Estimates for ideal, clean interfaces

| Crystal | Functional | Remark | Work of separation [J m⁻²] |
|---|---|---|---|
| Ni(001)/PtCoO₂(112̄0) interface | estimated r2SCAN+rVV10 | this method has passed no lab check, and failed one on pairs that react | 3.15 |
| Pca2₁ HfO₂(110) covered by I4̄2d SiO₂(001) | estimated r2SCAN+rVV10 | - | 2.52 |
| Fm3̄m Li₂S(111) covered by Fm3̄m ZrO₂(111) | estimated r2SCAN+rVV10 | - | 0.52 |
| F4̄3m InAs(110) covered by Pnnm CaBr₂(110) | estimated r2SCAN+rVV10 | - | 0.34 |
| Pnma GeS(001) covered by Fm3̄m SrO(100) | estimated r2SCAN+rVV10 | - | 0.4 |
| P6/mmm ScB2(11-20) on Fm-3m Pd(110) | estimated r2SCAN+rVV10 | - | 4.4 |
| I4̄2m Cu₂CdGeTe₄(001) covered by Pnnm RuP₂(101) | estimated r2SCAN+rVV10 | - | 1.38 |
| P3̄m1 SnS₂(0001) covered by P6₃/mmc MoS₂(0001) | estimated r2SCAN+rVV10 | - | 0.27 |
| Pnma GeSe(001) covered by I4/mcm AgAuF₄(110) | estimated r2SCAN+rVV10 | - | 0.48 |
| P6₃/mmc Nb₂GaC(0001) covered by P4/mmm TiAl(101) | estimated r2SCAN+rVV10 | - | 4.44 |
| Be(0001)/IrO₂(100) interface | estimated r2SCAN+rVV10 | this method has passed no lab check, and failed one on pairs that react | 5.23 |
| R-3m KErS2(10-14) on P4/nmm LaOBr(001) | estimated r2SCAN+rVV10 | - | 0.47 |